Estimates, from a fitted model

Columns: ML-estimated thermal conductivity λ [W/mK]; ML-estimated melting point T_m [kelvins]
RbTeOF3: 0.69, 648
Sr0.7Ba0.3MnO3: 2.46, 1809
BaPt4Se8: 1.54, 1278
FeH10C6I (P41, no. 76): 2.07, 452
Fe4SmSn12: 7.7, 1056
LiScSe2 (Pna21): 2.58, 1580
PrCuTe2: 1.11, 1490
lithium aluminum disulfide: 10.4, 1498
S10Si3Zn4: 2.40, 1245
SrInPbS3F: 0.87, 1244
GeMnAl2Se6: 1.65, 1157
Co2NbTe2: 4.33, 1385
Cu6Eu3Fe3Ni3Sb10: 10.1, 1199
Cl5CsMn2: 0.95, 873
Ge5Ir6Pb3S22: 2.43, 1245
Gd2SiO5 (C2/c): 2.82, 2191